Estimates, from a fitted model

ML-estimated band gap [eV]:
C0.75N0.25 2.83
KTi2SbSe6 0.88
Mg1.84Al0.16Si (magnesium aluminum silicide) 0.84
P3121 Si0.8Ge0.2O2 7.49
C2/m V2Mn0.95Fe0.05O6 1.31
K0.9Na0.1YO2 (potassium sodium yttrium oxide) 6.08
In0.7Ga0.3P (indium gallium phosphide) 1.71
Ba4Ga2Te2Se5 1.95
RbEr2Na3Te5 (rubidium erbium sodium telluride) (Cmcm) 1.82
Ba3Ga2H6SO8F8 6.50
AgInSSe 1.60
Mn8FeS8 (manganese iron sulfide) 2.37
P43212 Se0.9Te0.1O2 3.82
TbSbTe3 0.33
Li6AsO5I0.95C0.05 5.10
Sr2MgAs2 (strontium magnesium arsenide) 1.57